Machine-learning estimates, not calculations

Pb(001) on VSi2(0001) (C40 structure) was studied in ML-estimated r2SCAN+rVV10 (remark: this method has passed no lab check, and failed one on pairs that react), where its work of separation equals 1.38 J/m2. Within ML-estimated r2SCAN+rVV10, an In(101) coating on Na2O(110) (antifluorite structure) (remark: this method failed a lab check: a work of adhesion's change between two substrates) is found to have a work of separation of 1 J/m2. Within ML-estimated r2SCAN+rVV10, P-421m BaSe3(001) on Fm-3m NaI(100) is found to have a work of separation of 0.19 J/m2. Within ML-estimated r2SCAN+rVV10, bcc Li(110) on top of foordite SnNb2O6(001) (remark: this method failed a lab check: work of separation) is found to have a work of separation of 1.97 J/m2. monoclinic Co2Al9(101) on top of hexagonal GaN(0001)A was studied in ML-estimated r2SCAN+rVV10 (remark: this method failed a lab check: work of separation), where its work of separation equals 3.46 J/m2. Within ML-estimated r2SCAN+rVV10, bcc Na(100) on top of cubic Mo3Si(100) is found to have a work of separation of 1.49 J/m2. cubic Pd13Te3(100) on top of tetragonal Ta2Si(211) was studied in ML-estimated r2SCAN+rVV10, where its work of separation equals 3.94 J/m2. Within ML-estimated r2SCAN+rVV10, monoclinic Cu2GeSe3(010) on top of antifluorite Mg2Si(110) is found to have a work of separation of 1.29 J/m2. cubic Ag3PO4(100) on top of cubic NaCl(100) was studied in ML-estimated r2SCAN+rVV10, where its work of separation equals 0.59 J/m2. Within ML-estimated r2SCAN+rVV10, anti-ThCr2Si2-type La2BiO2(101) on top of emplectite BiCuS2(100) (remark: this method failed a lab check: work of separation) is found to have a work of separation of 1.05 J/m2. Within ML-estimated r2SCAN+rVV10, Pm-3m RuAl(110) on I-43d Sc4C3(110) (remark: this method failed a lab check: work of separation) is found to have a work of separation of 2.39 J/m2. cubic Cu3Au(111) on top of trigonal TiS2(0001) was studied in ML-estimated r2SCAN+rVV10 (remark: this method failed a lab check: work of separation), where its work of separation equals 1.2 J/m2. Within ML-estimated r2SCAN+rVV10, rutile IrO2(100) on top of Heusler Co2MnSn(100) is found to have a work of separation of 3.91 J/m2. Within ML-estimated r2SCAN+rVV10, a Mg(0001) coating on AlN(10−10) (wurtzite structure) (remark: this method failed its lab check) is found to have a work of separation of 1.55 J/m2. monoclinic NbTe2(10-1) on top of L10 NbIr(101) was studied in ML-estimated r2SCAN+rVV10, where its work of separation equals 1.6 J/m2. cubic ZrMo2(111) on top of cubic Si(100) was studied in ML-estimated r2SCAN+rVV10 (remark: this method failed a lab check: work of separation), where its work of separation equals 4.37 J/m2. Within ML-estimated r2SCAN+rVV10, cubic RhSi(110) on top of cubic RbF(100) (remark: this method failed a lab check: work of separation) is found to have a work of separation of 0.54 J/m2. a CuPd(110) coating on TaB(111) (CrB structure) was studied in ML-estimated r2SCAN+rVV10 (remark: this method has passed no lab check, and failed one on pairs that react), where its work of separation equals 4.07 J/m2. Within ML-estimated r2SCAN+rVV10, rhombohedral Ba3Nb2O8(0001) on top of orthorhombic LaInO3(110) is found to have a work of separation of 1.26 J/m2. CsCl-type NdCd(100) on top of tetragonal CoPt(100) was studied in ML-estimated r2SCAN+rVV10, where its work of separation equals 4.39 J/m2. hexagonal Co(10-10) on top of tetragonal Nb4O5(100) was studied in ML-estimated r2SCAN+rVV10, where its work of separation equals 3.7 J/m2. Within ML-estimated r2SCAN+rVV10, monoclinic Nb6C5(110) on top of cubic LaRh2(100) is found to have a work of separation of 3.63 J/m2. cubic LuS(100) on top of rhombohedral LaCuO3(01-12) was studied in ML-estimated r2SCAN+rVV10, where its work of separation equals 6.55 J/m2. Within ML-estimated r2SCAN+rVV10, antiperovskite Ti3InN(100) on top of monoclinic Ga2O3(100) (remark: this method failed a lab check: work of separation) is found to have a work of separation of 2.6 J/m2. Within ML-estimated r2SCAN+rVV10, chalcopyrite-type CuPN2(101) on top of cubic RbCl(100) is found to have a work of separation of 0.82 J/m2. Within ML-estimated r2SCAN+rVV10, Pm-3m Ti3InN(111) on Pmmn Cu3Al(100) is found to have a work of separation of 3.25 J/m2. cubic CsAu(100) on top of orthorhombic YCuS2(100) was studied in ML-estimated r2SCAN+rVV10, where its work of separation equals 0.87 J/m2. Within ML-estimated r2SCAN+rVV10, hexagonal TaB2(10-12) on top of rock-salt LiF(100) (remark: this method failed a lab check: work of separation) is found to have a work of separation of 0.93 J/m2. I4/m Nb5Te4(100) on Pnma Ni2Si(100) was studied in ML-estimated r2SCAN+rVV10, where its work of separation equals 1.25 J/m2. Pm-3m AuZn(100) on Pmn21 WTe2(001) was studied in ML-estimated r2SCAN+rVV10, where its work of separation equals 0.88 J/m2. Within ML-estimated r2SCAN+rVV10, tetragonal InGaSb2(100) [zincblende (110)] on top of tetragonal HfO2(001) is found to have a work of separation of 0.33 J/m2. Within ML-estimated r2SCAN+rVV10, fcc Au(100) on top of orthorhombic CoGe2(110) is found to have a work of separation of 2.72 J/m2.